Estimates from a network trained on simulations (not calculations).

Calculations on Ti2Rh6Si (110) in Fm-3m, no. 225 with ML-r²SCAN yield a work function of 4.4 eV.

With ML-r²SCAN, we obtain for Cu5RhO4 in P1, no. 1 an energy of formation of -0.6 eV/atom.

Calculations on a-ZrO2 covered by Os3Ti, interfacial oxygen 7 nm⁻² with ML-r²SCAN (remark: a learned potential made the glass) yield a unrelaxed work of separation of 3.3 J/m².

Calculations on amorphous Ge35Si13Te43Se9 with ML-r2SCAN+rVV10 (remark: a learned potential made the glass) yield a formation energy of 0.0 eV/atom.